Estimates, from a fitted model

For each compound: ML-estimated atomic volume Ω [Å³]; ML-estimated rigidity modulus [GPa]; ML-estimated θ_D [kelvin]
MgB6H14 (space group P21/c, #14): 9.00 9.2 410
V4Cu5Co2H2O18: 11.23 36.6 410
TmCuRu2O8: 11.38 60 430
Zn3SbAsS3: 22.0 27.0 280
Nb10Y2KCl3O27: 14.08 49.3 430
WCs2SO6: 19.10 12.9 190
ZrV: 18.51 24.9 210
TaTi: 17.75 31.5 190
HoIn2Ru: 20.8 42.1 230
MnAuF5: 14.49 14.2 200
FeH6As2NO6: 10.32 16.5 350
Zn2MgSi2H2S8 (space group Aea2, #41): 20.2 18.5 300
TiCdBr6: 29.2 9.8 150
Te7H6BFO3: 18.75 9.2 180
AgP3H4C2O2 (space group C2/c): 13.34 8.4 240
Ga4Lu2Ba3O12: 14.82 50 360
TaNa3S8: 21.9 13.9 240
PbCd2Tm3K5F20: 15.28 22.6 280
Al2Sr3Ge4O14: 12.71 57 490
Cs9H4O3: 32.2 6.1 120
NaH4C4SO6F3: 11.40 8.1 280
AgInLa: 25.6 26.5 200
NiCd7N4: 15.78 38.6 260
BaTiAl2O6: 11.95 72 530
ZrBaPHO5: 13.83 35.8 370
Fe2Mo19K2S27: 18.73 31.3 280
GeAs3: 21.3 27.8 260
Nd2Zr0.8Sn1.2O7: 13.50 87 490
Mg2P2H10GeI2O11 (space group P-1, #2): 12.87 14.8 300
AlGe4H4Br3N2: 20.2 8.8 190
FeGa3Tb: 17.20 56 330
Rb3SrBiP4O14: 15.97 25.7 320